Surrogate-model predictions

ML-predicted r2SCAN+rVV10 run on LuRh2 (100) on a Nb3Au (111) substrate finished: separation work = 4.5 J/m2
ML-predicted r2SCAN+rVV10 run on R-3m RbTbS2(10-14) on F-43m AlAs(110) finished: separation work = 0.6 J/m2
ML-predicted r2SCAN+rVV10 run on La (001) bonded to Y-terminated YB2 (11−21) (remark: this method has passed no lab check, and failed one on pairs that react) finished: ideal work of separation (W_sep) = 1.7 J/m2
ML-predicted r2SCAN+rVV10 run on hexagonal C (0001) on a V6C5 (0001) substrate finished: separation work = 0.4 J/m2
ML-predicted r2SCAN+rVV10 run on P4/mmm PdHg(101) on P-3m1 SrZn2P2(0001) (remark: this method failed a lab check: work of separation) finished: separation work = 1.3 J/m2
ML-predicted r2SCAN+rVV10 run on Cu2CdSnS4 (001) on a LaOCl (001) substrate finished: separation work = 0.5 J/m2
ML-predicted r2SCAN+rVV10 run on P4/mmm MnIr(112) on Fm-3m Rh(110) finished: separation work = 5.7 J/m2
ML-predicted r2SCAN+rVV10 run on TbTe (100) on a GeSb2Te4 (0001) substrate (remark: this method failed a lab check: work of separation) finished: separation work = 0.7 J/m2